Machine-learning estimates, not calculations

{"compound": "cuprite (Cu2O)", "system": "Re_Cu substitutional defect and substitutional F on the O site side by side", "method": "ML-predicted HSE06", "remark": "shallow levels aren't counted", "+1/0 transition level relative to the CBM (downward) [eV]": 0.69}
{"compound": "cubic Sc2O3", "space_group": "Ia-3", "system": "Sn_Sc-Ta_Sc complex", "method": "ML-HSE06", "remark": "shallow levels aren't counted", "+1/0 thermodynamic level below the CBM [eV]": 0.94}
{"compound": "wurtzite GaN", "system": "Cd on Ga's site next to interstitial O", "method": "ML-predicted HSE06", "remark": "shallow levels aren't counted", "depth of the -1/-3 level below the CBM [eV]": 0.19}
{"compound": "bromellite (BeO)", "system": "zinc in place of one beryllium atom beside rhenium at a beryllium site", "method": "ML-HSE06", "remark": "shallow levels aren't counted", "depth of the -4/-5 level below the CBM [eV]": 0.11}
{"compound": "bulk hexagonal BN", "system": "complex of boron in place of one nitrogen atom and a Se_N substitution", "method": "surrogate HSE06", "remark": "shallow levels aren't counted", "+1/0 thermodynamic level below the CBM [eV]": 3.13}
{"compound": "wurtzite AlN", "system": "nearest-neighbour configuration of substitutional Mn on the Al site and substitutional Mo on the Al site", "method": "ML-predicted HSE06", "remark": "shallow levels aren't counted", "energy of the +1/0 transition below the conduction band bottom [eV]": 3.25}
{"compound": "rhombohedral LaAlO3", "space_group": "R-3c", "system": "1NN complex of one F atom in an interstitial position with the Ti-on-Al substitution", "method": "ML-estimated HSE06", "remark": "shallow levels aren't counted", "energy of the 0/-1 transition below the conduction band bottom [eV]": 1.13}
{"compound": "rutile GeO2", "system": "F_O-Zn_Ge complex", "method": "ML-estimated HSE06", "remark": "shallow levels aren't counted", "+1/0 level below the conduction band minimum [eV]": 3.31}
{"compound": "β-Ga2O3", "system": "interstitial F next to interstitial Li", "method": "estimated HSE06", "remark": "shallow levels aren't counted", "+1/0 transition level relative to the CBM (downward) [eV]": 3.33}
{"compound": "bixbyite In2O3", "system": "substitutional B on the In sublattice next to interstitial F", "method": "ML-estimated HSE06", "remark": "shallow levels aren't counted", "+1/0 transition level relative to the CBM (downward) [eV]": 1.95}
{"compound": "diamond", "system": "Y at a site normally held by C adjacent to substitutional B on the C site", "method": "estimated HSE06", "remark": "shallow levels aren't counted", "CBM-referenced depth of ε(0/-1) [eV]": 2.04}
{"compound": "monoclinic ZrO2", "system": "P on O's site next to Y on Zr's site", "method": "surrogate HSE06", "remark": "shallow levels aren't counted", "transition level below conduction band (+6/+4) [eV]": 3.64}